{"formula": "VCr2Co5", "sg": "I4/mmm", "case": "(001) surface", "xc": "ML-GGA-PBEsol", "electron work function [eV]": 4.54}
{"formula": "Fe6GaGe", "sg": "P4/mmm", "case": "(110) surface", "xc": "ML-r²SCAN", "electron work function [eV]": 4.29}
{"formula": "CaCo2B2", "sg": "Fddd", "case": "(001) facet", "xc": "ML-r²SCAN", "electron work function [eV]": 3.02}
{"formula": "Hf2Zr5B4N4", "sg": "R-3m", "case": "(10-17) facet", "xc": "ML-r²SCAN", "electron work function [eV]": 3.43}
{"formula": "YBiRuO6", "sg": "P-31c", "case": "(0001) facet", "xc": "ML-r²SCAN", "electron work function [eV]": 5.47}
{"formula": "HfSBr", "sg": "Pmmn", "case": "(110) facet", "xc": "ML-r²SCAN", "electron work function [eV]": 4.46}
{"formula": "ThMgAl48Si10", "sg": "P4/m", "case": "(211) facet", "xc": "ML-r²SCAN", "electron work function [eV]": 4.13}
{"formula": "BaRhAsF", "sg": "P4/nmm", "case": "(001) facet", "xc": "ML-r²SCAN", "electron work function [eV]": 1.81}
{"formula": "MoZnSn4", "sg": "I4/mcm", "case": "(211) facet", "xc": "ML-r²SCAN", "electron work function [eV]": 4.23}
{"formula": "Sr5Mg5Nb4", "sg": "P21212", "case": "(011) facet", "xc": "ML-r²SCAN", "electron work function [eV]": 2.74}
{"formula": "Pb3Cu4Si4", "sg": "Immm", "case": "(015) surface", "xc": "ML-r²SCAN", "electron work function [eV]": 4.20}
{"formula": "PdAuRe2N4", "sg": "P-3m1", "case": "(10-11) facet", "xc": "ML-DFT-LDA", "electron work function [eV]": 5.55}
{"formula": "Hf5O8", "sg": "P-1", "case": "(100) facet", "xc": "ML-GGA-PBEsol", "electron work function [eV]": 3.11}
{"formula": "Sc3InSe", "sg": "Pnma", "case": "(100) facet", "xc": "ML-r²SCAN+rVV10", "electron work function [eV]": 3.04}
{"formula": "W3Ta", "sg": "Fm-3m", "case": "(110) surface", "xc": "ML-r²SCAN", "electron work function [eV]": 4.79}
{"formula": "Ti5HfMo3", "sg": "C2/m", "case": "(010) surface", "xc": "ML-r²SCAN", "electron work function [eV]": 4.36}